Machine-learning estimates for possibly hypothetical materials:

GaAs–GaAs heterointerface on GaAs(001) / ML-HSE06+SOC (remark: this method failed a lab check) / conduction band offset of the second layer with respect to the first layer: 0.00 eV